Estimates from a network trained on simulations (not first-principles results).

formula & method & remark & Schottky barrier to the conduction band [eV] \\
\hline
Ti(0001) [P63/mmc] contact to Ca2PI(0001) [R-3m] & ML-r2SCAN+rVV10 with HSE06 band edges & this method failed a lab check & 0.88 \\